Estimates for ideal, clean interfaces

With ML-estimated r²SCAN+rVV10, we obtain for Ge2ON2(100) (Cmc21) with a SrMg(111) (Pm-3m) overlayer (remark: this method failed a lab check: work of separation) an interfacial work of separation of 3.7 J m-2.
With ML-estimated r²SCAN+rVV10, we obtain for Pca21 ZrO2(100) on P42/mnm Bi2MgO6(100) an interfacial work of separation of 1.5 J m-2.
With ML-estimated r²SCAN+rVV10, we obtain for Pt6Si5(001) (P21/m) with a Pd7Se4(110) (P21212) overlayer an interfacial work of separation of 2.4 J m-2.
With ML-estimated r²SCAN+rVV10, we obtain for P63/mmc Re(0001) on Pnma NiSi(011) an interfacial work of separation of 4 J m-2.